Estimates for ideal, clean interfaces

ML-predicted r2SCAN+rVV10 gives the Au(111)/Cu₂CdGeSe₄(103) interface (remark: this method failed a lab check: work of separation) a work of separation of 0.98 J/m^2.
ML-predicted r2SCAN+rVV10 gives the Y₅Ge₃(10-10)/NbRuSb(110) interface (remark: this method failed a lab check: work of separation) a work of separation of 2.75 J/m^2.
ML-predicted r2SCAN+rVV10 predicts that the PtCoO₂(01-12)/FeCo(110) interface has a work of separation of 3.19 J/m^2.
ML-predicted r2SCAN+rVV10 gives Fm-3m Rb2O(111) on P63/mmc LaSeF(0001) a work of separation of 1.46 J/m^2.